Predictions of a model fitted to DFT for real and hypothetical materials (not calculations):

| compound | space group | system | method | remark | transition level above valence band (0/-1) [eV] |
|---|---|---|---|---|---|
| orthorhombic Pd3O3N2 | Cmcm, #63 | Ho at the Pd position | ML-DD-RSH-CAM | further charges may be stable; 4f levels left out | 1.39 |
| BaMg2As2 | P-3m1 | K on Ba's site | ML-DD-RSH-CAM | further charges may be stable | 0.02 |
| SnTe3O8 | No. 206 | I(Te) center | ML-r²SCAN with HSE06 band edges | further charges may be stable | 3.01 |
| Sr3Al2P4 | No. 15 | Ni(Al) center | ML-HSE06 | further charges may be stable | 0.36 |
| SiSe2 | No. 72 | B(Si) center | ML-HSE06 | further charges may be stable | 0.72 |
| CdSbP | No. 5 | C(P) center | ML-HSE06 | further charges may be stable | 0.02 |
| CuCrO2 | R-3m | interstitial H | ML-r²SCAN with HSE06 band edges | further charges may be stable | 2.23 |
| Li3Zn2SbO6 | C2/m | C on Sb's site | ML-r²SCAN with HSE06 band edges | further charges may be stable | 1.61 |
| ZnGeO3 | No. 148 | Zn(Ge) center | ML-HSE06 | further charges may be stable | 1.16 |
| AgIn2AsS2 | I-4m2 | Mg on In's site | ML-r²SCAN+rVV10 with HSE06 band edges | further charges may be stable | 0.06 |
| ZnIn2TeSe3 | P1 | Nb on Te's site | ML-r²SCAN+rVV10 with HSE06 band edges | further charges may be stable | 1.39 |
| KSrNpO4 | No. 107 | N(O) center | ML-r²SCAN with HSE06 band edges | further charges may be stable | 1.47 |
| NiW4S8 | P-3m1 | S on W's site | ML-r²SCAN+rVV10 with HSE06 band edges | further charges may be stable | 0.69 |
| Si3N4 | P63/m | C on N's site | ML-r²SCAN with HSE06 band edges | further charges may be stable | 2.51 |
| RaCu2O2 | No. 141 | Cu(Ra) center | ML-HSE06 | further charges may be stable | 0.18 |
| Zn2CdSnSe2S2 | No. 42 | Li(Cd) center | ML-HSE06 | further charges may be stable | 0.03 |
| CsSmSe2 | R-3m | N on Se's site | ML-HSE06 | further charges may be stable; 4f levels left out | 0.59 |
| CdGe4Te4S | Imm2 | Ga on Ge's site | ML-HSE06 | further charges may be stable | 0.19 |
| Ba5Sb4 | No. 64 | W(Sb) center | ML-DD-RSH-CAM | further charges may be stable | 0.68 |
| Sb2Se3 | No. 12 | W(Sb) center | ML-r²SCAN+rVV10 with HSE06 band edges | further charges may be stable | 0.64 |
| NiTe2O5 | No. 60 | Sb(Te) center | ML-r²SCAN with HSE06 band edges | further charges may be stable | 0.85 |
| CsAlAs2S5 | No. 1 | V(Al) center | ML-r²SCAN+rVV10 with HSE06 band edges | further charges may be stable | 0.95 |
| laurionite-type Ba(OH)I | - | Cl(O) center | ML-r²SCAN+rVV10 with HSE06 band edges | further charges may be stable | 3.11 |
| NaLi3SiO4 | No. 88 | Li(Si) center | ML-HSE06 | further charges may be stable | 2.12 |
| Ba5Si2N6 | No. 19 | C(N) center | ML-r²SCAN with HSE06 band edges | further charges may be stable | 1.39 |
| Sr3Ga3SbGe2O14 | No. 150 | Mg(Ga) center | ML-HSE06 | further charges may be stable | 1.08 |
| Ga3AlN4 | No. 215 | Mg(Al) center | ML-r²SCAN with HSE06 band edges | further charges may be stable | 0.63 |
| Y3CuGeS7 | No. 173 | Al(Y) center | ML-HSE06 | further charges may be stable | 2.34 |
| Ga2Al2As2O9 | No. 55 | Nb(Al) center | ML-HSE06 | further charges may be stable | 4.35 |
| ZnGa2SiAs4 | I-42m | Li on Zn's site | ML-HSE06 | further charges may be stable | 0.02 |
| ZnGa2S4 | No. 227 | Mg(Ga) center | ML-DD-RSH-CAM | further charges may be stable | 0.28 |
| MgZnSe2 | R3m | Pt on Mg's site | ML-r²SCAN+rVV10 with HSE06 band edges | further charges may be stable | 1.92 |